Surrogate-model predictions for real and hypothetical materials (not simulated directly).

With ML-r2SCAN, quasi-harmonic to first order, we obtain for AgSn (space group P6/mmm) a mean linear thermal expansion at 300 K by r2SCAN of 20.4 10⁻⁶/K.
Calculations on Ni2SY6 (space group Pm) with ML-r2SCAN meta-GGA yield a mean linear thermal expansion at 300 K of 11.5 ppm/K.
With ML-r2SCAN meta-GGA, we obtain for KGa2W6N9 (space group P-6) a mean linear thermal expansion at 300 K of 5.4 ppm/K.
Calculations on TiZn2 (space group Fd-3m) with ML-r2SCAN, quasi-harmonic to first order yield a mean linear thermal expansion at 300 K by r2SCAN of 12.9 10⁻⁶/K.
Calculations on CoMnO4 (space group P-1) with ML-r2SCAN+U yield a mean linear thermal expansion at 300 K of 6.2 ppm/K.
With ML-r2SCAN meta-GGA, we obtain for B2Mo3Se3O19 (space group Pc) a mean linear thermal expansion at 300 K of 14.2 ppm/K.
Calculations on AgLiO (space group I4/mmm) with ML-r2SCAN, quasi-harmonic to first order yield a mean linear thermal expansion at 300 K by r2SCAN of 13.5 10⁻⁶/K.
With ML-r2SCAN, quasi-harmonic to first order, we obtain for La3Al12ZnO20 (space group Amm2) a mean linear thermal expansion at 300 K by r2SCAN of 4.9 10⁻⁶/K.
Calculations on B8Re3Ti (space group C2/m) with ML-r2SCAN, quasi-harmonic to first order yield a mean linear thermal expansion at 300 K by r2SCAN of 4.8 10⁻⁶/K.
With ML-r2SCAN, quasi-harmonic to first order, we obtain for C17H21BrO (space group P21) a mean linear thermal expansion at 300 K by r2SCAN of 24.9 10⁻⁶/K.
Calculations on ordered Ta0.5Nb0.5InO4 (space group Pna21) with ML-r2SCAN meta-GGA yield a mean linear thermal expansion at 300 K of 4.9 ppm/K.
Calculations on Ca4N10Pd5Y6 (space group Cmmm) with ML-r2SCAN meta-GGA yield a mean linear thermal expansion at 300 K of 10.1 ppm/K.
Calculations on tantalum diantimonide (TaSb2) (space group P6/mmm) with ML-r2SCAN, quasi-harmonic to first order yield a mean linear thermal expansion at 300 K by r2SCAN of 8.9 10⁻⁶/K.
With ML-r2SCAN, quasi-harmonic to first order, we obtain for La4Ti6Cu2Pd3 (space group P42/mnm) a mean linear thermal expansion at 300 K by r2SCAN of 10.3 10⁻⁶/K.
With ML-r2SCAN meta-GGA, we obtain for Ge6Rh7Sc4 (space group Im-3m) a mean linear thermal expansion at 300 K of 9.8 ppm/K.
Calculations on Ca9Ge7S18Si (space group P-1) with ML-r2SCAN+rVV10, quasi-harmonic to first order yield a mean linear thermal expansion at 300 K by r2SCAN of 13.6 10⁻⁶/K.
Calculations on CdS3Zn2 (space group R3) with ML-r2SCAN, quasi-harmonic to first order yield a mean linear thermal expansion at 300 K by r2SCAN of 6.5 10⁻⁶/K.
With ML-r2SCAN meta-GGA, we obtain for ordered ZnSe0.75Te0.25 (space group P4/mbm) a mean linear thermal expansion at 300 K of 8.2 ppm/K.
With ML-r2SCAN, quasi-harmonic to first order, we obtain for La2O11Ti4 (space group P21) a mean linear thermal expansion at 300 K by r2SCAN of 8.6 10⁻⁶/K.
Calculations on monoclinic zirconium molybdate (space group C2/c) with ML-r2SCAN meta-GGA yield a mean linear thermal expansion at 300 K of 5.6 ppm/K.
With ML-r2SCAN meta-GGA, we obtain for Cu3LuPt2 (space group P6/mmm) a mean linear thermal expansion at 300 K of 11.2 ppm/K.
Calculations on Ca14Ga14O41SeZn3 (space group R3m) with ML-r2SCAN meta-GGA yield a mean linear thermal expansion at 300 K of 7.9 ppm/K.
With ML-r2SCAN meta-GGA, we obtain for AsCu3P4 (space group I-42m) a mean linear thermal expansion at 300 K of 9.5 ppm/K.
Calculations on B2CaCrGe7Ru9 (space group I-42m) with ML-r2SCAN, quasi-harmonic to first order yield a mean linear thermal expansion at 300 K by r2SCAN of 7.9 10⁻⁶/K.